Machine-learning estimates, not calculations

PbS (100) [Fm3̄m] covered by Ga₂O₃ (100) [C2/m] by surrogate r2SCAN+rVV10 => work of separation W_sep 0.5 J/m²
P-3m1 Ba3MgNb2O9(10-12) on Pm-3m UO3(100) by surrogate r2SCAN+rVV10 => work of separation W_sep 1.7 J/m²
MgAl₂C₂ (0001) [P3̄m1] covered by Ag₂SiS₃ (101̄) [P2₁/c] by surrogate r2SCAN+rVV10 => work of separation W_sep 0.7 J/m²
I4/mmm NbGa3(101) on Fd-3m Bi2Ru2O7(111) by surrogate r2SCAN+rVV10 => work of separation W_sep 2.3 J/m²
NiF₂ (100) [P4₂/mnm] covered by Cu₂GeSe₃ (010) [Cc] by surrogate r2SCAN+rVV10 => work of separation W_sep 0.3 J/m²
SrAl₄O₇ (110) [C2/c] covered by Hf₂Te (001) [C2/m] by surrogate r2SCAN+rVV10 (remark: this method failed a lab check: work of separation) => work of separation W_sep 1.3 J/m²
R-3m SrSn2As2(0001) on Fdd2 PdF4(100) by surrogate r2SCAN+rVV10 (remark: this method failed a lab check: work of separation) => work of separation W_sep 3.1 J/m²
P4/mmm CuAu(110) on Pnnm Bi2O2S(110) by surrogate r2SCAN+rVV10 (remark: this method failed a lab check: work of separation) => work of separation W_sep 0.8 J/m²
C (111) [Fd3̄m] covered by WSi₂ (001) [I4/mmm] by surrogate r2SCAN+rVV10 (remark: this method failed a lab check: work of separation) => work of separation W_sep 5.1 J/m²
InGaN₂ (100) [Pmc2₁] [wurtzite (11-20)] covered by HgF₂ (111) [Fm3̄m] by surrogate r2SCAN+rVV10 => work of separation W_sep 2 J/m²
Zr₅Si₃ (0001) [P6₃/mcm] covered by PdTe₂ (0001) [P3̄m1] by surrogate r2SCAN+rVV10 => work of separation W_sep 2.6 J/m²
AlGaN₂ (010) [Pmc2₁] [wurtzite (10-10)] covered by ThIr₅ (0001) [P6/mmm] by surrogate r2SCAN+rVV10 (remark: this method failed a lab check: work of separation) => work of separation W_sep 3.2 J/m²